- Y2Ti2GePd [P1, #1], (001) face: ML-DFT-r2SCAN work function φ 2.95 eV
- SrBa2O [Cmme, #67], (021) face: ML-DFT-r2SCAN work function φ 2.37 eV
- Tb2FeSi3 [R-3m, #166], (0001) face: ML-DFT-r2SCAN work function φ 2.77 eV
- La6Ni2Ga [Immm, #71], (112) face: ML-DFT-r2SCAN work function φ 2.83 eV
- Zr2Mn3Ga [P63/mmc, #194], (21-30) face: ML-DFT-r2SCAN work function φ 3.81 eV
- La2ScSn2 [P4/mbm, #127], (111) face: ML-DFT-r2SCAN work function φ 3.47 eV
- YPdGa2 [Cmcm], (130) surface: ML-DFT-r2SCAN work function φ 3.86 eV
- Ni3Sb5Au14 [I41/amd, #141], (101) face: ML-DFT-r2SCAN work function φ 4.81 eV
- ZrBi2 [I4/mmm], (107) surface: ML-r2SCAN+rVV10 work function φ 4.23 eV
- Ta4Al2Pd5Ru6 [R3, #146], (02-21) face: ML-DFT-r2SCAN work function φ 4.50 eV
- Sr2Pb [P-62m], (11-21) surface: ML-DFT-r2SCAN work function φ 2.78 eV
- Mn3Rh4Cu [P4/mmm], (102) surface: ML-DFT-r2SCAN work function φ 4.41 eV